* B2Mo3O12 (C2/c): ML-r²SCAN+U shear modulus G 26 GPa
* Mg (0001)/LiTaO3 (10−10) (lithium niobate type): ML-r²SCAN+rVV10 with HSE06 band edges n-type Schottky barrier height 0.5 eV
* Ga2GeO5 (P-1, triclinic): ML-r2SCAN formation energy from the elements -2.0 eV per atom
* SnSe monolayer contacted by CoSi2 (110): ML-r²SCAN+rVV10 ideal work of separation (unrelaxed) 1.6 J/m2
* TiNi2Ga on ZnO(0001): ML-r²SCAN with HSE06 band edges (remark: this method failed a lab check) n-type Schottky barrier height -0.8 eV
* ZrBi2 (I4/mmm, tetragonal), (0 0 1) surface: ML-r2SCAN E_ads(S) from r2SCAN -1.2 eV
* MnFeIn2O6 (Pc, monoclinic): ML-r2SCAN average electron effective mass 2.7 mₑ
* Cu3Au (111)/ZrO2-terminated BaZrO3 (001) (cubic perovskite type): ML-r²SCAN+rVV10 with HSE06 band edges n-type Schottky barrier height 1.9 eV